ML-r2SCAN+rVV10 gives Ga$_2$AlAsP$_2$ (Cc) a predicted VBM–CBM gap of 1.75 eV.
ML-r2SCAN predicts that SmTiAl$_2$AgO$_7$ (R-3m) has a hole effective mass of 3.5 m_0.
ML-r2SCAN with HSE06 band edges gives Sn on Cu's site in CuCdGaS3 (Cm) (remark: further charges may be stable) a (+/0) thermodynamic transition level above the valence band edge of 1.37 eV.
ML-r2SCAN predicts that the (10-12) Hf$_3$As$_2$Si$_3$ surface (P6$_3$/mcm) has a vacuum work function of 4.15 eV.
ML-r2SCAN gives Sc$_5$Te$_4$S (R-3m) a predicted VBM–CBM gap of 0.00 eV.
ML-r2SCAN+rVV10 gives the (103) ZnAlGaSe$_4$ surface (I-4) a surface energy of 0.72 J/m^2.
ML-HSE06 gives the (101) CsK$_3$NiH$_4$Pd surface (P4$_2$/mnm) (from the bulk band edges) an ionization potential (IP) of 2.70 eV.
ML-r2SCAN gives the crystalline RuW/amorphous Al$_2$O$_3$ interface (remark: a learned potential made the glass; this method failed a lab check) an effective work function of 4.51 eV.
ML-r2SCAN gives the (120) Al$_4$Bi$_8$O$_9$ surface (Pmc2$_1$) a vacuum work function of 4.23 eV.
ML-r2SCAN+rVV10 predicts that tetragonal NbIr (110) grown on trigonal CaCd$_2$Sb$_2$ (0001) (remark: this method failed a lab check) has an ideal work of separation of 2.26 J/m^2.
ML-r2SCAN with HSE06's shift gives Bi$_{0.47}$Pb$_{0.41}$Ta$_{0.12}$O$_{1.415}$ glass (remark: a learned potential made the glass; this method failed a lab check) a predicted optical band gap (Tauc) of 3.05 eV.
ML-r2SCAN predicts that ScMn6B6Ru5Pt13 (Immm) has a formation enthalpy of -0.51 eV/atom.
ML-HSE06 gives Ho$_4$O$_2$NH$_5$ (C2/m) (remark: 4f levels left out) a predicted VBM–CBM gap of 2.97 eV.
ML-r2SCAN predicts that the (110) NaSrCaTeF$_3$ surface (P-4) (from the bulk band edges) has an ionization potential (IP) of 4.13 eV.
ML-r2SCAN predicts that Mg6Ru7Be (R-3) has a predicted VBM–CBM gap of 0.00 eV.
ML-r2SCAN+rVV10 predicts that BaAgSb (Pa-3) (temperature: 300) has a Tr(κ$_L$)/3 of the isotopically pure material at room temperature (BTE, r2SCAN functional) of 1.42 W/m-K.